Sc4NiCu3 [P31m], neutral Cu vacancy, Cu-rich | ML-r2SCAN | E_f: 0.82 eV
Na6Si2Se7 [C2/c], V_Se^{×}, Se-rich | ML-r2SCAN | E_f: 2.29 eV
Sr3NdF9 [P4mm], V_F^{×}, F-rich | ML-r2SCAN | E_f: 6.47 eV
RbMo3Te3 [P63/m], neutral Te vacancy, Te-rich | ML-r²SCAN+rVV10 | E_f: 2.88 eV
Cs2RbZnF6 [Fm-3m], V_Cs^{×}, Cs-rich | ML-r2SCAN | E_f: 6.22 eV
Th2Pd [I4/mcm], V_Th^{×}, Th-rich | ML-r2SCAN | E_f: 2.35 eV
Ba13Sb16O48 [P4/mmm], V_O^{×}, O-rich | ML-r2SCAN | E_f: 2.00 eV
Y5Cr4Ca [P4/mmm], V_Cr^{×}, Cr-rich | ML-r²SCAN+rVV10 | E_f: 0.84 eV
ZnCdTe2 [P-4m2], neutral Te vacancy, Te-rich | ML-r²SCAN+rVV10 | E_f: 2.84 eV
Mg7CuB14Sb7W14 [P3m1], V_B^{×}, B-rich | ML-r2SCAN | E_f: 2.00 eV
Fe13Si3 [Pm-3m], neutral Fe vacancy, Fe-rich | ML-r2SCAN | E_f: 0.92 eV
Y21Cr8C12Bi7 [Fm-3m], V_Y^{×}, Y-rich | ML-r2SCAN | E_f: 1.98 eV